Estimates for ideal, clean interfaces

| Compound | Functional | Remark | Separation work [J m⁻²] |
|---|---|---|---|
| hexagonal La(0001)/Nb2O5(001) interface | surrogate r2SCAN+rVV10 | this method failed a lab check: work of separation | 2.41 |